Sr4NiCu3 [P4/mmm], (110) surface
functional: ML-DFT-r2SCAN
ΔE<sub>ads</sub>(H<sub>2</sub>O) at the r²SCAN level: -0.70 eV

Ti3CrRh2C2 [P3m1], (0001) surface
functional: ML-DFT-r2SCAN
r²SCAN adsorption energy of H: -1.14 eV

neodymium silver arsenide NdAgAs<sub>2</sub> [P4/nmm], (001) face
functional: an ML model of the study of adsorption in HSE06 (starting from r²SCAN's structures)
energy of sulfur adsorption with the Heyd–Scuseria–Ernzerhof (HSE06) functional: -1.13 eV

SrRuVO6 [P3], (11-21) surface
functional: ML-RPBE
RPBE-calculated adsorption energy E<sub>ads</sub> for H<sub>2</sub>O: -0.63 eV

potassium copper hafnium selenide KCuHfSe<sub>3</sub> [P31m], (20-21) face
functional: an ML model of the study of adsorption in HSE06 (starting from r²SCAN's structures)
E<sub>ads</sub> of H<sub>2</sub>O (HSE06): -0.81 eV

SrBiO<sub>2</sub>I [Cmcm], (010) face
functional: ML-BEEF-vdW, on RPBE's structures
E<sub>ads</sub>(F) from BEEF-vdW: 0.98 eV

Ta7Au [Im-3m], (110) surface
functional: an ML model of the study of adsorption in HSE06+D4 (starting from r²SCAN's structures)
S adsorption energy (HSE06+D4): -3.77 eV

nickel cobalt germanide NiCo<sub>2</sub>Ge<sub>2</sub> [Pmma], (001) face
functional: ML-DFT-r2SCAN
r²SCAN adsorption energy of F: -0.58 eV

Hf-Nb-Mo compound HfNb<sub>4</sub>Mo [P-3m1], (0001) face
functional: an ML model of the study of adsorption in HSE06+D4 (starting from r²SCAN's structures)
H adsorption energy (HSE06+D4): -1.09 eV

cerium telluride CeTe [Fm-3m], (110) face
functional: ML-RPBE
RPBE ΔE<sub>ads</sub>(*N): -1.11 eV

MgRh2Al2 [P-3m1], (01-11) surface
functional: ML-RPBE
RPBE ΔE<sub>ads</sub>(*H): -0.29 eV

manganese nickel aluminum carbide Mn<sub>3</sub>Ni<sub>2</sub>AlC [Fd-3m], (110) face
functional: an ML model of the study of adsorption in HSE06 (starting from r²SCAN's structures)
energy of oxygen adsorption with the Heyd–Scuseria–Ernzerhof (HSE06) functional: -1.13 eV

calcium iron iridium carbide CaFeIrC<sub>2</sub> [I-4m2], (001) face
functional: ML-DFT-r2SCAN
r²SCAN adsorption energy of Cl: -2.77 eV

Ti<sub>4</sub>VGeSb<sub>2</sub> [I4/mcm], (100) face
functional: ML-DFT-r2SCAN
ΔE<sub>ads</sub>(OOH) at the r²SCAN level: 1.41 eV

W8Co [R-3], (2-1-13) surface
functional: ML-DFT-r2SCAN
r²SCAN adsorption energy of O: -2.05 eV

Gd-Pd-Ga compound Gd<sub>3</sub>Pd<sub>7</sub>Ga<sub>4</sub> [C2/m], (112) face
functional: ML-RPBE
RPBE ΔE<sub>ads</sub>(*H): -0.34 eV

stannite Cu<sub>2</sub>CdGeS<sub>4</sub>, (001) face
functional: ML-DFT-r2SCAN
ΔE<sub>ads</sub>(CO) at the r²SCAN level: -0.57 eV

Hf3AuC [Pm-3m], (100) surface
functional: an ML model of the study of adsorption in HSE06+D4 (starting from r²SCAN+rVV10's structures)
S adsorption energy (HSE06+D4): -3.88 eV

magnesium cobalt silicide Mg<sub>2</sub>CoSi<sub>2</sub> [C2/m], (40-3) face
functional: ML-RPBE
RPBE-calculated adsorption energy E<sub>ads</sub> for OH: -1.22 eV

calcium zinc arsenide CaZn<sub>2</sub>As<sub>2</sub> [I4/mmm], (103) face
functional: ML-RPBE
RPBE ΔE<sub>ads</sub>(*N): 1.31 eV

Zn-Al compound ZnAl<sub>5</sub> [C2/m], (11-2) face
functional: ML-RPBE
RPBE ΔE<sub>ads</sub>(*Cl): -0.99 eV

Cr-Ni-Rh compound Cr<sub>2</sub>NiRh [P4/mmm], (112) face
functional: an ML model of the study of adsorption in HSE06+D4 (starting from r²SCAN's structures)
S adsorption energy (HSE06+D4): -2.88 eV

Hf-Ti-Al compound HfTi<sub>2</sub>Al [Cmcm], (010) face
functional: ML-RPBE
RPBE ΔE<sub>ads</sub>(*N): -2.47 eV

yttrium iron nickel boride Y<sub>2</sub>Fe<sub>5</sub>Ni<sub>3</sub>B<sub>2</sub> [P6mm], (0001) face
functional: ML-RPBE
RPBE-calculated adsorption energy E<sub>ads</sub> for CH<sub>3</sub>: 0.25 eV